Approximate values from a learned model for materials that may not exist

Calculations on HgCa2Rb3F9 [P-3m1] with ML-DFT (r2SCAN) yield a mean electron mass of 0.8 m_e.

With ML-DFT (r2SCAN), we obtain for ThCe2Ca3N6 [C2/m] a mean electron mass of 18 m_e.

With ML-DFT (r2SCAN), we obtain for SrBi2WO7 [I-4] a mean electron mass of 1.3 m_e.

Calculations on CrNaF4 [Cmcm] with ML-r2SCAN+U yield a mean electron mass of 2.1 m_e.

With ML-r2SCAN+rVV10, we obtain for KAlCBrN2 [C2/m] a mean electron mass of 1.1 m_e.

With ML-DFT (r2SCAN), we obtain for Co5MnS8 [F-43m] a mean electron mass of 1.3 m_e.

Calculations on CoCsGeO4 [Pna2_1] with ML-r2SCAN+U yield a mean electron mass of 29 m_e.

With ML-r2SCAN+rVV10, we obtain for InBe2LiTe4 [I-4] a mean electron mass of 0.4 m_e.

With ML-r2SCAN+rVV10, we obtain for Cs5CuO2Se [P4/mmm] a mean electron mass of 0.7 m_e.

Calculations on CsPdRhF6 [Imma] with ML-DFT (r2SCAN) yield a mean electron mass of 4 m_e.

Calculations on YSrKF6 [P-31c] with ML-r2SCAN+rVV10 yield a mean electron mass of 0.6 m_e.

Calculations on LiBLa4O8 [Pnma] with ML-DFT (r2SCAN) yield a mean electron mass of 1.3 m_e.

Calculations on HgBeS2 [I-4] with ML-r2SCAN+rVV10 yield a mean electron mass of 0.24 m_e.

Calculations on PaCoGe [F-43m] with ML-DFT (r2SCAN) yield a mean electron mass of 1.5 m_e.

Calculations on Na2FrP [Pmmn] with ML-r2SCAN+rVV10 yield a mean electron mass of 0.15 m_e.

Calculations on Mo2H21SN15 [P3] with ML-r2SCAN+rVV10 yield a mean electron mass of 12 m_e.

Calculations on Rb4ClO5 [I4] with ML-DFT (r2SCAN) yield a mean electron mass of 12 m_e.

Calculations on Ni2BaO4 [P2_1/m] with ML-DFT (r2SCAN) yield a mean electron mass of 2.3 m_e.

Calculations on CuSrSeSO6 [Pnc2] with ML-DFT (r2SCAN) yield a mean electron mass of 11 m_e.

With ML-DFT (r2SCAN), we obtain for NpPaLi2N4 [I-4m2] a mean electron mass of 6 m_e.

With ML-DFT (r2SCAN), we obtain for Sr7Ca2Co3O12F3 [P1] a mean electron mass of 28 m_e.

Calculations on IrNa2CsF6 [R-3] with ML-r2SCAN+rVV10 yield a mean electron mass of 5 m_e.

Calculations on PuCsHBr6 [P1] with ML-r2SCAN+rVV10 yield a mean electron mass of 26 m_e.

With ML-r2SCAN+U, we obtain for NiMn3Cr2(PO4)6 [P1] a mean electron mass of 2.0 m_e.

Calculations on RuBiF7 [Pnnm] with ML-r2SCAN+rVV10 yield a mean electron mass of 24 m_e.

Calculations on RhRuFe2Sc2O8 [Cm] with ML-r2SCAN+U yield a mean electron mass of 5 m_e.

With ML-r2SCAN+rVV10, we obtain for C10H12ClAs3O [P2_1] a mean electron mass of 4 m_e.

Calculations on ZrCdCs2S4 [F222] with ML-r2SCAN+rVV10 yield a mean electron mass of 1.1 m_e.

With ML-r2SCAN+rVV10, we obtain for SnBa2Sb2 [P2_1/c] a mean electron mass of 0.6 m_e.

Calculations on CdTlKGeTe4 [I222] with ML-r2SCAN+rVV10 yield a mean electron mass of 0.5 m_e.

Calculations on AuNa5O3 [Cc] with ML-DFT (r2SCAN) yield a mean electron mass of 1.2 m_e.

With ML-r2SCAN+U+rVV10, we obtain for Cs2TlGe2PdBr10 [I4mm] a mean electron mass of 0.7 m_e.